Approximate values from a learned model for possibly hypothetical materials (not simulated directly)

orthorhombic Mg$_6$Ta$_6$Y (space group Imm2) by ML-r²SCAN -> estimated bandgap 0.00 eV
amorphous silicon-arsenic-antimony-tellurium (14 at.% Si, 17 at.% As, 35 at.% Sb and 34 at.% Te) by ML-r2SCAN+rVV10 (remark: a learned potential made the glass) -> elastic modulus 25.1 GPa
orthorhombic Cd$_3$TeS$_2$ (space group Fdd2), In$_\text{Cd}$ center by ML-HSE06 (remark: further charges may be stable) -> E(0/+) - E$_{VBM}$ 1.67 eV
monoclinic ordered Ta$_{1.5}$Nb$_{1.5}$Pd (10-1) surface (space group C2/m) by ML-r²SCAN -> work function φ 4.01 eV
1L ZrSe$_2$ in contact with RhTe$_2$ by ML-r2SCAN+rVV10 -> work per unit area to rigidly separate the interface 0.30 J m-2
trigonal Ru$_6$Mn$_2$N (space group P-3m1) by ML-HSE06 -> estimated bandgap 0.00 eV
amorphous Ge37Hf35Ni28 oxide by ML-r2SCAN+rVV10 (remark: a learned potential made the glass) -> per-atom formation energy -2.51 eV atom⁻¹
Y impurity in Ag at T = 500 K by ML-r²SCAN -> Gibbs energy of GB segregation -0.43 eV